According to ML-r²SCAN+rVV10 shifted to the HSE06 gap, monoclinic C<sub>8</sub>H<sub>14</sub>N<sub>2</sub>O<sub>9</sub>Ra (#15) has a 589 nm birefringence of 0.13.
At the ML-DFT-r2SCAN level, Zr2O2N (P-3m1) shows a density of states at the Fermi energy including spin-orbit interaction of 0.27 per eV per atom.
According to ML-r²SCAN+U+rVV10, monoclinic copper(II) tetrachlorogallate (CuGa<sub>2</sub>Cl<sub>8</sub>) (#15) has a vibrational contribution to the free energy at 298 K of -26 meV per atom.
At the ML-DFT-r2SCAN level, monoclinic Fe<sub>3</sub>Ge<sub>4</sub>Tc<sub>2</sub> (#12) shows a second-order elastic constant C<sub>11</sub> of 247 GPa.